Approximate values: calculated results with some random noise added.

The approximate HSE06 hybrid DFT value of the (0/-1) defect level below the bottom of the conduction band for a beryllium substitutional paired with an aluminum substitutional in carbon (C) (Fd-3m) is about 3.96 eV.
The predicted ΔE_c (insulator minus the semiconductor) for the interface between a-Al2Ca2O5 and Si (remark: a learned potential made the glass; this method failed its lab check), using approximate r2SCAN with hybrid band edges, is 1.68 eV.
Applied to tetragonal Nb5Se4(110) on trigonal SrMg2Sb2(10-11) (remark: this method failed a lab check: a barrier's change between two metals on one substrate), approximate r2SCAN+rVV10 with HSE06 band edges gives the Schottky barrier height for holes as about 0.00 eV.
Approximate r2SCAN meta-GGA | B in place of Ge or Si at the interface of Ge on Si(110) (0.8×10¹⁴ per cm²) | interface segregation energy E_seg with respect to bulk Si | about -0.20 eV
Within approximate r2SCAN+rVV10 with HSE06 band edges, the ΔE_v (film relative to the substrate) for the tetragonal SrS2(112)/hexagonal SrAgP(10-12) interface comes to about -1.97 eV.
The value we adopt for the approximate r2SCAN meta-GGA migration energy (E_m) for three-dimensional transport of interstitial cobalt (Co_i) diffusion in tetragonal STO (q=+3, unpaired electrons: 2) (remark: If the spin changes on the way, to 4 unpaired electrons, the barrier in HSE06 could be as low as 1.76 eV) is 1.3 eV.
